Mg₀.₈Sr₀.₂Cl₂ is known to have a room-temperature ML-estimated refractive index of 1.67.
K₁.₈Rb₀.₂PtF₆ is known to have a room-temperature ML-estimated refractive index of 1.48.